ML-DFT (r2SCAN) gives orthorhombic YAgH2 [Cmcm] a shear modulus of elasticity of 36 GPa.
ML-DFT (r2SCAN) gives Co38Ta32Zr30 metallic glass (remark: a learned potential made the glass) a ρ of 10.8 g/cm³.
ML-r2SCAN+rVV10 gives a-B–H (45 at.% B and 55 at.% H, 2.273 g/cm3) (remark: a learned potential made the glass) a formation energy of 0.1 eV atom⁻¹.
ML-r2SCAN on a learned potential's paths gives Mn vacancy diffusion in monoclinic MnSi2NiN6O18 [C2/c] (ion charge: 1, path: the easiest) an activation energy for migration of 1.5 eV.